Machine-learning estimates, not calculations

cubic InP(100)/rhombohedral Cs₂O(10-14) / surrogate r²SCAN+rVV10 / work of separation: 1.04 J/m2
cubic CdS(110)/trigonal GeO₂(10-11) / surrogate r²SCAN+rVV10 / work of separation: 0.81 J/m2
tetragonal Ti₅Se₄(100)/InSe(0001) (P6₃/mmc) / surrogate r²SCAN+rVV10 (remark: this method failed a lab check: work of separation) / work of separation: 0.29 J/m2
P-43m Cu3NbSe4(100) on Pnma SrHfO3(010) / surrogate r²SCAN+rVV10 / work of separation: 1.06 J/m2
cubic Mg₂Ge(111)/trigonal CaMg₂As₂(0001) / surrogate r²SCAN+rVV10 / work of separation: 1.56 J/m2
hexagonal MoC(10-10)/orthorhombic GeSe(100) / surrogate r²SCAN+rVV10 (remark: this method failed a lab check: work of separation) / work of separation: 1.18 J/m2
BaWO₄(001) (scheelite type) covered by Os(0001) / surrogate r²SCAN+rVV10 (remark: this method failed a lab check: a work of adhesion's change between two substrates) / work of separation: 0.87 J/m2
tetragonal CoSn₂(100)/rhombohedral NdAlO₃(0001) / surrogate r²SCAN+rVV10 (remark: this method failed a lab check: work of separation) / work of separation: 0.62 J/m2
Fm-3m TiN(100) on P63/mmc Hf(10-10) / surrogate r²SCAN+rVV10 / work of separation: 2.68 J/m2
Cc Ga2Se3(010) on C2/m Gd3BiO3(001) / surrogate r²SCAN+rVV10 / work of separation: 0.86 J/m2
tetragonal HfH₂(101)/tetragonal Ta₅Si₃(110) / surrogate r²SCAN+rVV10 / work of separation: 3.13 J/m2
NiAs-type RhTe(10-11)/cubic LaH₂(111) / surrogate r²SCAN+rVV10 / work of separation: 1.73 J/m2
hexagonal Ru(10-11)/monoclinic SrGa₄O₇(100) / surrogate r²SCAN+rVV10 (remark: this method failed a lab check: work of separation) / work of separation: 2.54 J/m2
cubic TbHg(100)/cubic GaAs(100) / surrogate r²SCAN+rVV10 (remark: this method failed a lab check: work of separation) / work of separation: 2.92 J/m2
cubic C(111)/rhombohedral Ba₂PCl(10-14) / surrogate r²SCAN+rVV10 / work of separation: 1.58 J/m2
orthorhombic Cu₂GeTe₃(121)/trigonal SrSb₂O₆(11-20) / surrogate r²SCAN+rVV10 (remark: this method failed a lab check: work of separation) / work of separation: 1.05 J/m2
CuZn(110) on MgWO4(010) (wolframite structure) / surrogate r²SCAN+rVV10 (remark: this method failed a lab check: a work of adhesion's change between two substrates) / work of separation: 0.54 J/m2
tetragonal Ba₃SiO₅(001)/SiO₂(001) (P4₁2₁2) / surrogate r²SCAN+rVV10 / work of separation: 2.8 J/m2
orthorhombic CrB(111)/tetragonal FePt(101) / surrogate r²SCAN+rVV10 / work of separation: 3.89 J/m2
C15 LuIr₂(110)/monoclinic Pt₅Se₄(001) / surrogate r²SCAN+rVV10 / work of separation: 2.53 J/m2
ThO₂(110) (fluorite type) covered by Li(110) / surrogate r²SCAN+rVV10 (remark: this method failed a lab check: a work of adhesion's change between two substrates) / work of separation: 1.09 J/m2
P6/mmm LaGa2(0001) on P63/mmc C(0001) / surrogate r²SCAN+rVV10 / work of separation: 1.4 J/m2
cubic CaO(100)/orthorhombic LaYO₃(100) / surrogate r²SCAN+rVV10 / work of separation: 1.21 J/m2
tetragonal YSi₂(103)/CsCl-type YbIn(100) / surrogate r²SCAN+rVV10 / work of separation: 1.92 J/m2